{"formula": "Rb₁₃Mg₃Tl₂Pb₆F₃₃", "sg": "P-3m1, no. 164", "xc": "ML-DFT-r2SCAN", "me* (∥ ab) [m0]": 1.10}
{"formula": "Na₆BaO₄", "sg": "P4₂/nmc, no. 137", "xc": "ML-DFT-r2SCAN", "me* (∥ ab) [m0]": 0.45}
{"formula": "CsCoZnCl₆", "sg": "P312, no. 149", "xc": "ML-DFT-r2SCAN", "me* (∥ ab) [m0]": 13.7}
{"formula": "KPdSe₂O₈", "sg": "P-3, no. 147", "xc": "ML-DFT-r2SCAN", "me* (∥ ab) [m0]": 4.6}
{"formula": "ScMn4V4C6O12", "sg": "I4/mmm", "xc": "ML-r2SCAN+U", "me* (∥ ab) [m0]": 1.84}
{"formula": "NaCsRuBr₆", "sg": "P312, no. 149", "xc": "ML-r2SCAN+rVV10", "me* (∥ ab) [m0]": 18.1}
{"formula": "NaSr₆At₃H₁₀", "sg": "P-4m2, no. 115", "xc": "ML-DFT-r2SCAN", "me* (∥ ab) [m0]": 0.61}
{"formula": "Ce₄In₂IrIO₁₂", "sg": "R3, no. 146", "xc": "ML-DFT-r2SCAN", "me* (∥ ab) [m0]": 37}
{"formula": "RbAgGeF6", "sg": "P312", "xc": "ML-DFT-r2SCAN", "me* (∥ ab) [m0]": 0.63}
{"formula": "SrAlAsO₆", "sg": "P312, no. 149", "xc": "ML-r2SCAN+U", "me* (∥ ab) [m0]": 1.00}
{"formula": "Rb2MgH4", "sg": "I41/acd", "xc": "ML-DFT-r2SCAN", "me* (∥ ab) [m0]": 0.52}
{"formula": "Sm(IO₄)₃", "sg": "P6₃/m, no. 176", "xc": "ML-DFT-r2SCAN", "me* (∥ ab) [m0]": 0.73}
{"formula": "Y₃Na₄InSe₈", "sg": "R-3m, no. 166", "xc": "ML-r2SCAN+rVV10", "me* (∥ ab) [m0]": 0.288}
{"formula": "TlGaTiO₄", "sg": "P31c, no. 159", "xc": "ML-DFT-r2SCAN", "me* (∥ ab) [m0]": 1.69}
{"formula": "Ta₃Ag₃Te₂WO₁₈", "sg": "R-3m, no. 166", "xc": "ML-DFT-r2SCAN", "me* (∥ ab) [m0]": 0.59}
{"formula": "AgSrF₄", "sg": "I4/mcm, no. 140", "xc": "ML-DFT-r2SCAN", "me* (∥ ab) [m0]": 32}